Estimated by a model fitted to DFT

With surrogate r2SCAN+rVV10, we obtain for orthorhombic LaCrO3 (001) on a trigonal Si3N4 (10-10) substrate a work per unit area to separate the interface into two free surfaces of 4.3 J m-2.